A fitted model's guesses for possibly hypothetical materials

crystal  symmetry  case  method  result
RuNi3V2  Cmmm  -  ML-r2SCAN meta-GGA  electron-phonon resistivity at 300 K 37 μΩ cm
Si3BC3P  R3m  (11-20) surface plane  ML-r2SCAN meta-GGA  E_surf 2.7 J/m^2
CrNa2Cl3F3  P-1  -  ML-r²SCAN+U  formation enthalpy -2.2 eV per atom
MgF2  P42/mnm  (110) surface plane  ML-r²SCAN+U  ionization potential 9.4 eV